compound  symmetry  method  electronic polarizability α_e [Å³ per formula unit]
Cd2 Cl1 I3 O4 Pb4  No. 9  ML-hybrid DFT (HSE06)  46.8
anti-Ruddlesden-Popper Ca₄P₂O  -  ML-hybrid DFT (HSE06)  22.7
B2 Ca1 O4  No. 14  ML-DFT (r2SCAN)  5.79
Ge2 S4 Se9 Zn3  No. 195  ML-r2SCAN and r2SCAN+rVV10  71
Al1 As1 Ba1 S4  No. 62  ML-hybrid DFT (HSE06)  24.1
UZrTa2O10  Fddd  ML-hybrid DFT (HSE06)  24.1
O14 P4 Sc1 V1  No. 1  ML-r2SCAN+U and HSE06  26.5
BaCaTi2O6  Amm2  ML-DFT (r2SCAN)  16.9
Li6 N4 W1  No. 137  ML-hybrid DFT (HSE06)  13.5
B2 F8 Sr1  No. 88  ML-r2SCAN+U and HSE06  7.3
Nb1 Ni2 O6 Sm1  No. 12  ML-DFT (r2SCAN)  15.9
La1 O2 S1 Sc1  No. 99  ML-hybrid DFT (HSE06)  11.6